ML-r²SCAN predicts that orthorhombic CoAlOs (Fddd) has a sunlight absorbed by an opaque piece of 42.8 %.
ML-r2SCAN+rVV10 predicts that trigonal SbGaSe (P3m1) has a sunlight absorbed by an opaque piece of 61.5 %.
ML-r²SCAN predicts that tetragonal Zn$_{3}$PdY (I4mm) has a sunlight absorbed by an opaque piece of 26.2 %.
ML-r²SCAN predicts that tetragonal Cr$_{3}$Sc$_{9}$Hf$_{3}$N$_{5}$ (P4mm) has a sunlight absorbed by an opaque piece of 51.4 %.
ML-r²SCAN gives tetragonal Sn$_{3}$PtPd$_{4}$Ga$_{2}$ (P$\bar{4}$m2) a sunlight absorbed by an opaque piece of 32.6 %.
ML-r²SCAN predicts that tetragonal Ga$_{2}$IrNiCa (I$\bar{4}$m2) has a sunlight absorbed by an opaque piece of 40.3 %.
ML-r²SCAN gives rhombohedral Zr$_{3}$C$_{2}$PtGa$_{3}$ (R$\bar{3}$) a sunlight absorbed by an opaque piece of 47.6 %.
ML-r²SCAN gives orthorhombic AlCu$_{3}$Sr (Pban) a sunlight absorbed by an opaque piece of 28.6 %.
ML-r²SCAN gives triclinic GaAu$_{4}$Cu$_{5}$ (P$\bar{1}$) a sunlight absorbed by an opaque piece of 21.7 %.
ML-r²SCAN predicts that tetragonal CuSAl$_{4}$ (I4$_{1}$/amd) has a sunlight absorbed by an opaque piece of 37.2 %.
ML-r²SCAN predicts that tetragonal Pt$_{5}$Pd$_{7}$VYSr$_{2}$ (P4/mmm) has a sunlight absorbed by an opaque piece of 39.6 %.
ML-r2SCAN+rVV10 predicts that tetragonal TaCaP (P4/nmm) has a sunlight absorbed by an opaque piece of 57.4 %.
ML-r²SCAN gives hexagonal Ru$_{6}$MnMo (P$\bar{6}$m2) a sunlight absorbed by an opaque piece of 30.7 %.
ML-r²SCAN predicts that orthorhombic Ga$_{8}$Pt$_{3}$Mg$_{3}$ (Immm) has a sunlight absorbed by an opaque piece of 36.2 %.
ML-r²SCAN predicts that trigonal Ga$_{2}$Zr$_{8}$C$_{3}$N$_{3}$ (P$\bar{3}$m1) has a sunlight absorbed by an opaque piece of 43.1 %.
ML-r²SCAN predicts that tetragonal Nb$_{2}$V$_{5}$Ta (I4/mmm) has a sunlight absorbed by an opaque piece of 37.4 %.